The following values are all machine-learning estimates of the named functional's results, rather than calculations or measurements. Some random noise has been added.

In this work, the relaxed separation work for the Mo(110)/NbB(111) (CrB structure) interface with 8.7 atoms/nm² of H (remark: this method has passed no lab check, and failed one on pairs that react) at the ML-predicted r2SCAN+rVV10 level is 3.4 J/m2.
We consider Pd at an interstitial site with one Ag atom in an interstitial position as its nearest neighbour in α-Al2O3, for which the ML-predicted HSE06 neutral-pair binding energy is 1.6 eV.
At the ML-predicted r2SCAN+rVV10 level, the impurity-modified work of separation for the interface between Cu(001) and sinoite-type Si2N2O(010) containing H impurities at 5.2e14 cm⁻² (remark: this method failed its lab check) is 1.0 J/m2.
Density functional theory with ML-predicted HSE06 puts the defect-pair binding energy (all species neutral, positive for attraction) for zinc-blende GaAs with Sc substituting for Ga sitting right next to O at a site normally held by As at about 1.4 eV.
Density functional theory with ML-predicted r2SCAN puts the interface segregation energy (lowest-energy interface site minus semiconductor bulk site) for one Fe atom in an interstitial position located at the Ge(110)/Ti (hcp) boundary (remark: an idealized interface) at about -2.8 eV.
The interfacial work of separation that ML-predicted r2SCAN assigns to In(101) bonded to rock salt-type NaF(001) with 7.0 F atoms per square nanometre in between (remark: not checked against measurements) is about 0.4 J/m².
ML-predicted HSE06 total binding energy (fully separated minus clustered, neutral charge states throughout) for the C2Se2V complex in germanium: 5.0 eV.
Going by ML-predicted HSE06, the pair binding energy for the Cl-on-O substitution in the first coordination shell of Te occupying one O site in rock-salt MgO (remark: all defects neutral) should be about 0.2 eV.
Note on the Mg_Si substitutional defect at an interface site in the MnSi (FeSi type)/SiGe(001) stack (remark: an idealized interface): segregation energy (negative when the best interface site is more stable than a site inside the semiconductor) with ML-predicted r2SCAN is -1.7 eV.
The entry for CoSi2(111) (fluorite structure) coated with NiAl(110), with N at 0.69 monolayer coverage at the boundary (remark: this method has passed no lab check, and failed one on pairs that react) records the ML-predicted r2SCAN+rVV10 work of separation (relaxed, with the impurity staying on whichever surface gives the lower energy) as 2.8 J/m2.
Our ML-predicted HSE06 estimate of the total neutral-cluster binding energy for a vacancy decorated with four Sb on adjacent substitutional sites in silicon is 6.2 eV.
The entry for Ag(111) on rutile-type RuO2(101) with 8.2 atoms/nm² of Cl between them (remark: not checked against measurements) records the ML-predicted r2SCAN work of adhesion (energy per area to part the interface into relaxed surfaces, leaving the impurity where the energy is lower) as about 0.3 J/m2.
For Be at a site normally held by Si as a nearest neighbour of the Nb_Ge substitutional defect in SiGe, ordered as zinc blende (the real alloy is random), the ML-predicted HSE06 defect-pair binding energy (all species neutral, positive for attraction) is 1.37 eV.
The work of separation that ML-predicted r2SCAN assigns to Ti(0001) on paratellurite-type TeO2(101) with Mg impurities at 7.0e14 cm⁻² between them (remark: not checked against measurements) is 5.5 J/m2.
Going by ML-predicted r2SCAN, the segregation energy (best interface site versus semiconductor bulk, negative values favour pile-up) for a substitutional In atom in the interfacial region of Zn/Si(111) (remark: an idealized interface) should be about -0.9 eV.
In ML-predicted HSE06, the pair binding energy (neutral charge states, negative if unbound) associated with the nearest-neighbour pair of Se at a site normally held by S and one O atom in place of a host S atom in WS2 (P63/mmc) is about 0.56 eV.
